Estimates, from a fitted model

# ML-estimated atomic volume [Å³]; ML-estimated thermal conductivity [W/(cm K)]; ML-estimated modulus of elasticity [GPa]; ML-estimated bulk modulus [GPa]
Ca₅Li₁₃Ag₂Br₃N₂ | 20.9 0.22 36 28.5
As₆H₄SeBr₂O₂ | 19.64 0.012 22 15.3
CuH₇C₅SIN₂ | 12.49 0.015 17 12.6
Si₅Te₄ | 27.4 0.030 42 25.8
Fe₂SeO₂ | 13.45 0.042 90 85
ordered Cs₀.₅Rb₀.₅SbTe₄ | 38.6 0.0047 23 17.3
BaPrNi₂O₆ | 11.76 0.058 170 146
Ca9Nb2Co14Si12B2 | 15.69 0.071 160 111